Machine-learning estimates for real and hypothetical materials (not simulated directly).

With ML-r²SCAN, we obtain for InMoN$_{2}$ (P-3) an incompressibility of 123 GPa.
Calculations on CrBiAl$_{2}$ (P4) with ML-r²SCAN yield an incompressibility of 53 GPa.
With ML-r2SCAN+rVV10, we obtain for Ag5GeTe6 (C2/m) an incompressibility of 65 GPa.
Calculations on MgAl2Te4 (P21/c) with ML-r2SCAN+rVV10 yield an incompressibility of 25.1 GPa.
Calculations on BP (Cmc21) with ML-r2SCAN+rVV10 yield an incompressibility of 171 GPa.
Calculations on Cs$_{8}$AuTl$_{3}$In$_{5}$Si$_{3}$ (Cc) with ML-r2SCAN+rVV10 yield an incompressibility of 15.5 GPa.
With ML-r²SCAN, we obtain for MnGe$_{4}$As$_{4}$O$_{20}$ (P6$_{3}$/m) an incompressibility of 56 GPa.
With ML-r²SCAN, we obtain for SrIr$_{3}$Cu$_{2}$ (P6/mmm) an incompressibility of 175 GPa.
Calculations on Mn2Pd6Ag (C2/m) with ML-r²SCAN yield an incompressibility of 153 GPa.
With ML-r²SCAN, we obtain for Mg$_{2}$In$_{3}$B$_{7}$Au (P3) an incompressibility of 98 GPa.
Calculations on LiBePO4 (R3) with ML-r²SCAN yield an incompressibility of 110 GPa.
Calculations on V$_{6}$GeTi (Pm-3) with ML-r²SCAN yield an incompressibility of 179 GPa.
With ML-r²SCAN, we obtain for ScNi$_{3}$B$_{2}$ (P6/mmm) an incompressibility of 215 GPa.
Calculations on InSn$_{4}$S$_{8}$ (P1) with ML-r²SCAN yield an incompressibility of 25.7 GPa.
With ML-PBEsol, we obtain for InAl$_{2}$S$_{4}$ (Fmm2) an incompressibility of 27.9 GPa.
Calculations on BaLa$_{3}$Si$_{2}$Ge$_{4}$P$_{2}$ (Cmcm) with ML-r²SCAN yield an incompressibility of 66 GPa.